Estimated by a model fitted to DFT

According to surrogate r2SCAN+rVV10, aluminum(001) on molybdenum monoboride (112) (remark: this method has passed no lab check, and failed one on pairs that react) has an ideal work of separation (W_sep) of 3.15 J/m2.
At the surrogate r2SCAN+rVV10 level, Nb2AlC(0001) grown on monoclinic bismuth vanadate (010) (remark: this method failed a lab check: work of separation) shows a separation work of 3.44 J/m2.
At the surrogate r2SCAN+rVV10 level, YGe3(010) grown on strontium orthotitanate (110) (remark: this method failed a lab check: work of separation) shows a separation work of 1.37 J/m2.
At the surrogate r2SCAN+rVV10 level, Cmcm Zr3AlN(021) on Pnna GeAsSe(001) (remark: this method failed a lab check: work of separation) shows a separation work of 2.14 J/m2.
According to surrogate r2SCAN+rVV10, Mo5Ge3(100) grown on lanthanum borate (101) (remark: this method failed a lab check: work of separation) has a separation work of 1.23 J/m2.
According to surrogate r2SCAN+rVV10, Ti(0001) on GaN(10−10) (wurtzite structure) (remark: this method failed its lab check) has an ideal work of separation (W_sep) of 3.37 J/m2.
According to surrogate r2SCAN+rVV10, NaRhO2(10-14) grown on lanthanum copper oxyselenide (102) has a separation work of 1.03 J/m2.
At the surrogate r2SCAN+rVV10 level, indium(101) on V-terminated vanadium aluminum carbide (0001) (remark: this method has passed no lab check, and failed one on pairs that react) shows an ideal work of separation (W_sep) of 3.12 J/m2.
At the surrogate r2SCAN+rVV10 level, hexagonal cobalt(0001) grown on MnIr(112) shows a separation work of 4.27 J/m2.
According to surrogate r2SCAN+rVV10, Ir4Si5(001) grown on cubic cadmium selenide (110) (remark: this method failed a lab check: work of separation) has a separation work of 1.18 J/m2.
According to surrogate r2SCAN+rVV10, vanadium aluminum carbide (0001) grown on lead selenide (100) (remark: this method failed a lab check: work of separation) has a separation work of 2.72 J/m2.
According to surrogate r2SCAN+rVV10, silver(100) grown on iron diphosphide (101) (remark: this method failed a lab check: work of separation) has a separation work of 2.07 J/m2.
According to surrogate r2SCAN+rVV10, orthorhombic strontium zirconate (001) grown on strontium stannate (001) has a separation work of 3.28 J/m2.
At the surrogate r2SCAN+rVV10 level, MgO2H2(0001) grown on CaMg2Sb2(0001) shows a separation work of 0.6 J/m2.
At the surrogate r2SCAN+rVV10 level, trinickel phosphide (101) grown on zirconium diboride (10-11) shows a separation work of 3.85 J/m2.
At the surrogate r2SCAN+rVV10 level, platinum ditelluride (0001) grown on Ta2GaC(0001) shows a separation work of 2.16 J/m2.